The ML-estimated Debye temperature shown by InRhSe5 is 202 kelvin. The ML-estimated volume resistivity shown by Nb0.94B0.06 is 24.4 microhm-centimetres. The ML-estimated band gap shown by Mo4Rb2O13 is 3.09 electronvolts. The ML-estimated band gap shown by ReTe2Cl2 is 0.45 electronvolts. The ML-estimated temperature of fusion shown by Pt0.7Er0.3 is 2504 K. The ML-estimated room-temperature thermal conductivity shown by K0.4Cs0.6B5.67 is 12.4 W/mK. The ML-estimated longitudinal sound velocity v_L shown by GeTe3Mo [#148] is 3.0 km s⁻¹. The ML-estimated room-temperature thermal conductivity shown by Ge3Ru is 7.4 W/mK. The ML-estimated band gap shown by Nd7Se6Cl9 is 2.08 electronvolts. The ML-estimated band gap shown by Ag0.08Y1.92ZnSe4 (#166) is 1.76 electronvolts. The ML-estimated highest zone-center phonon frequency shown by ErSmO3 is 562 cm⁻¹. The ML-estimated Debye temperature shown by SmGe2PO2 [#139] is 346 kelvin.